Calculated results with some random noise added

Formula  Space group  System  Method  Remark  Result
bixbyite yttrium oxide  Ia3̄, cubic  Pᵢ diffusion, charge state +5  approximate r2SCAN meta-GGA  r2SCAN's barrier changed by -0.50 eV from the smaller supercell to the larger, so it may not be converged in the cell's size  three-dimensional migration energy 2.72 eV
corundum alumina  R3̄c, rhombohedral  Zrᵢ diffusion, charge state +4  approximate r2SCAN meta-GGA  2 of the search's elastic bands or relaxations gave no result, which could hide a lower path  three-dimensional migration energy 3.9 eV
3C-silicon carbide  F4̄3m, cubic  Oᵢ diffusion, charge state 0  approximate r2SCAN meta-GGA  r2SCAN's barrier changed by +0.33 eV from the smaller supercell to the larger, so it may not be converged in the cell's size  three-dimensional migration energy 2.98 eV
TiC  Fm-3m  Co migration by the vacancy mechanism, rock-salt, on Ti's site, paired with a vacancy of Ti  approximate r2SCAN meta-GGA  The search reached its limit of time before it had tried every likely hop, so a lower path is likelier than usual; The C atoms round a vacancy of Ti can bond to each other in many ways, of which a search meets only some  three-dimensional migration energy 6.38 eV
hcp cobalt  P6₃/mmc, hexagonal  V_{Co}-mediated Ti_{Co} diffusion  approximate r2SCAN meta-GGA  -  three-dimensional migration energy 0.75 eV
hexagonal lanthanum oxide  P3̄m1, trigonal  V_{O}-mediated N_{O} diffusion, charge state +1  approximate r2SCAN meta-GGA  -  energy barrier for migration within the (0 0 1) plane 0.74 eV
GaP  F-43m  Si migration by the interstitial mechanism, zinc-blende, charge +2  approximate r2SCAN meta-GGA  -  three-dimensional migration energy 0.43 eV
SiGe  F-43m  Br migration by the interstitial mechanism, ordered zinc-blende, charge +1  approximate r2SCAN meta-GGA  At the highest saddle the closed shell isn't the lowest electronic state  three-dimensional migration energy 2.1 eV
Ir (iridium)  -  V_{Ir}-mediated Cu_{Ir} diffusion  approximate r2SCAN meta-GGA  -  three-dimensional migration energy 1.46 eV
TiN (titanium nitride)  -  vacancy-mediated vanadium diffusion on the Ti sublattice  approximate r2SCAN meta-GGA  -  three-dimensional migration energy 3.53 eV
ZnSe (zinc selenide)  -  Alᵢ diffusion, charge state +3  approximate r2SCAN meta-GGA  In r2SCAN a form with the displaced host atom further from the guest, or the host further rearranged, lies up to 0.2 eV below the lowest compact form  three-dimensional migration energy 1.87 eV
HfSiO4  I41/amd  F migration by the interstitial mechanism, zircon-type, charge +1  approximate r2SCAN meta-GGA  -  migration energy (Em) parallel to [1 0 0] 1.54 eV